Estimated by a model fitted to DFT

Calculations on hexagonal Re(101̄0)/tetragonal NbAs(001) with surrogate r2SCAN+rVV10 yield an interfacial work of separation of 4.81 J/m². Calculations on Mn5Si3-type Y₅Si₃(0001)/hexagonal WSe₂(0001) with surrogate r2SCAN+rVV10 (remark: this method failed a lab check: work of separation) yield an interfacial work of separation of 1.06 J/m². With surrogate r2SCAN+rVV10, we obtain for cubic YZn(110)/cubic ScNiBi(110) (remark: this method failed a lab check: work of separation) an interfacial work of separation of 2.27 J/m². With surrogate r2SCAN+rVV10, we obtain for Cmcm NbB(111) on P42/mnm ZnF2(110) (remark: this method failed a lab check: work of separation) an interfacial work of separation of 1.71 J/m². Calculations on B2 TbMg(100)/tetragonal PdHg(111) with surrogate r2SCAN+rVV10 yield an interfacial work of separation of 3.24 J/m². Calculations on L21 Co₂FeAl(111)/cubic V₃Sn(100) with surrogate r2SCAN+rVV10 yield an interfacial work of separation of 4.98 J/m². With surrogate r2SCAN+rVV10, we obtain for tetragonal SrCu₂O₂(100)/cubic K₂Se(111) an interfacial work of separation of 0.76 J/m². Calculations on cubic Xe(111)/trigonal Ho₂O₂Se(0001) with surrogate r2SCAN+rVV10 yield an interfacial work of separation of 0.15 J/m². With surrogate r2SCAN+rVV10, we obtain for Ga(010) on Ti5Si3(10−10) (Mn5Si3 structure) (remark: this method has passed no lab check, and failed one on pairs that react) an interfacial work of separation of 2.53 J/m². With surrogate r2SCAN+rVV10, we obtain for 1T-PtTe₂(0001)/fcc Cu(100) an interfacial work of separation of 1.49 J/m². Calculations on hexagonal Nb₂AlC(0001)/tetragonal Sn(101) with surrogate r2SCAN+rVV10 yield an interfacial work of separation of 3.38 J/m². Calculations on the W5Si3-type Mo₅Si₃(101)/Al₃Sc(111) interface with surrogate r2SCAN+rVV10 (remark: this method has passed no lab check, and failed one on pairs that react) yield an interfacial work of separation of 3.36 J/m².